Estimates for ideal, clean interfaces

Calculations on the TiAl(001)/ZrTe3(001) interface with ML-predicted r²SCAN+rVV10 yield a work of separation per unit area of 2.8 J/m2. Calculations on Zr(0001) on a rutile-type IrO2(100) substrate with ML-predicted r²SCAN+rVV10 (remark: this method has passed no lab check, and failed one on pairs that react) yield an interface separation energy of 6.3 J/m2. Calculations on the TiC(100)/TbAs(100) interface with ML-predicted r²SCAN+rVV10 yield a work of separation per unit area of 1.2 J/m2. With ML-predicted r²SCAN+rVV10, we obtain for P-3m1 TiSe2(0001) on Fm-3m Ir(111) a work of separation per unit area of 1.4 J/m2.